Estimates for ideal, clean interfaces

Task: estimate the ML-predicted r2SCAN+rVV10 result for Cu(110)/Ni₃S₂(21-31).
Answer: work of separation 1.68 J/m²

Q: What does ML-predicted r2SCAN+rVV10 give for Th(100)/Ta₂C(10-10)?
A: The work of separation is 4.08 J/m².